compound  space group  system  functional  remark  result
In16CAs15 (100)  I-43m  -  ML-r2SCAN  -  adsorption energy of F by r2SCAN -0.77 eV
olivine-type Ca2SiSe4  -  -  ML-r²SCAN+rVV10  without LO-TO splitting  highest zone-center phonon 445 cm⁻¹
vanadium nitride (100)/molybdenum disulfide monolayer contact  -  -  ML-r²SCAN+rVV10  -  unrelaxed work of separation 0.68 J/m²
Al3GaN4  P-43m  aluminum vacancy diffusion, ion charge: 3, path: the easiest  ML-r²SCAN on a learned potential's paths  -  migration barrier 2.41 eV
La3Ni7Ge7As4  I4/m  Ge and Ni on each other's sites, charge: 0  ML-r2SCAN  -  energy to exchange two nearby atoms 1.66 eV
Mg2Si  Fm-3m  interstitial H  an ML model of the study of a defect (r²SCAN, against HSE06's band edges)  further charges may be stable  defect's formation energy in mid-gap, under the growth that favours it 1.40 eV
Al2InRbBr8  R-3  -  ML-r²SCAN+rVV10  -  formation energy -1.36 eV per atom
Ru with Au in solid solution (850 K)  -  -  ML-r2SCAN  -  free energy of segregation to grain boundaries -0.68 eV
TiGeO4  F-43m  -  ML-r2SCAN  -  predicted band gap 4.80 eV
SiH4FO6·H2O  P-1  -  ML-r²SCAN+rVV10  without LO-TO splitting  highest zone-center phonon 3772 cm⁻¹
Rh3Cr (0001)  P6_3/mmc  -  ML-r2SCAN  -  work function 4.95 eV
AlGaN2(10-10) covered by erbium bismuthide  -  -  ML-r²SCAN with HSE06 band edges  this method failed a lab check; 4f levels left out  electron barrier 1.59 eV
amorphous Hf0.56Ta0.3Ti0.14O2.15  -  -  ML-r²SCAN with HSE06's shift  a learned potential made the glass; this method failed a lab check  predicted Tauc gap 4.46 eV
P6/mmm ThNi2(0001) on F-43m SiGe(110)  -  -  ML-r²SCAN+rVV10  this method failed a lab check  work of separation 3.51 J/m²
In5Sc3MgSeO16  P2_1/m  -  ML-r²SCAN+U  -  formation energy -2.36 eV per atom
Pt4Ni (121)  I4/m  -  ML-r2SCAN  -  adsorption energy of H2O by r2SCAN -0.65 eV
NiAl on AlP(001)  -  -  ML-r2SCAN  -  interface energy 1.38 J/m²
RuTa on amorphous HfO2  -  -  ML-r2SCAN  a learned potential made the glass  unrelaxed work of separation 3.06 J/m²
Cu2SrS2  Pnma  -  ML-r2SCAN  -  bulk modulus 77 GPa
SnNa2K3As3  Cmce  -  ML-r²SCAN+rVV10  -  predicted band gap 1.05 eV
amorphous Si0.53Mg0.24Ti0.12Ta0.11O1.815  -  -  ML-HSE06  a learned potential made the glass  predicted gap with tail states 4.57 eV
PtSe6ICl6  P-1  -  ML-r²SCAN+U+rVV10 and HSE06  -  static dielectric constant 9.3
ScK2SbTe4  P2/m  -  ML-r²SCAN+rVV10  -  electron effective mass 0.50 electron masses
Cu with I in solid solution (450 K)  -  -  ML-r2SCAN  -  free energy of segregation to grain boundaries -1.31 eV